Output of a DFT surrogate (not calculations)

formula; space group; theory; reflectivity at 650 nm [%]
BaAs2Pd4F; P3; ML-r²SCAN; 46.5
Mg4HgGa; C2/m; ML-r²SCAN; 81.8
Ta₅MnNb₃Cr₁₀; R3̄; ML-r²SCAN; 58.2
Ba₂Sr₁₅Ca₃; Cm; ML-r²SCAN; 71.9
CaSr₂Zn₃; Aea2; ML-r²SCAN; 71.2
AgAsSnSe4; Imma; ML-r2SCAN+rVV10; 39.3
Y4GaCuRh2Au; Pca21; ML-r²SCAN; 54.7
CaCu3; R-3m; ML-r²SCAN; 73.4